formula, space group, method, remark, result
CeCrC2S4O4, P1, ML-r²SCAN+rVV10, without LO-TO splitting, top zone-centre optical mode 1792 1/cm
CrNb2Se6, P-1, ML-r²SCAN+rVV10, -, formation energy -0.87 eV/atom